{"compound": "amorphous N0.8Zr0.2O2.4 on 4H-SiC", "method": "ML-r2SCAN with hybrid band edges", "remark": "a learned potential made the glass; this method failed a lab check", "electron barrier height [eV]": 1.7}
{"compound": "triclinic CuNi₂SeO₆", "space_group": "No. 1", "method": "ML-r2SCAN+U", "conduction-band effective mass [mₑ]": 5}